Estimates, from a fitted model

# ML-estimated band gap [eV]; ML-estimated fusion temperature [kelvins]; ML-estimated energy of formation [eV/at.]; ML-estimated Debye characteristic temperature [kelvin]; ML-estimated bulk modulus B [gigapascals]
KCdAs0.9Sb0.1 0.46, 1085, -0.50, 210, 30.6
BaMgGeS4 3.45, 1392, -1.46, 259, 35.5
SrGeN2 3.36, 1807, -0.79, 402, 115
Ho3Al2Co3O12 2.40, 2059, -2.87, 543, 188
Ga1.2In0.8S3 2.90, 1248, -0.91, 263, 41.2
Cu2AgAsSe4 0.68, 821, -0.15, 216, 62
Rb6SI4 3.42, 916, -1.55, 121, 12.8
Ni5O22P4Re2 2.91, 1410, -1.94, 473, 100
MgIn2Se3.45Te0.55 (No. 121) 1.90, 1228, -0.84, 192, 33.3
GePdSe4 (C2/m) 1.15, 942, -0.31, 187, 28.7
La3InSe6 1.46, 1592, -1.86, 230, 62
Tb2HfS5 1.48, 1890, -2.13, 302, 93
Cs2ZnSn3S8 2.77, 1018, -0.88, 188, 21.7
EuNiSnS4 1.47, 1224, -1.08, 260, 47.2
Al2NiBr8 3.13, 545, -1.14, 138, 11.2
Be1.69Hg1.31P2 0.92, 1152, -0.19, 281, 70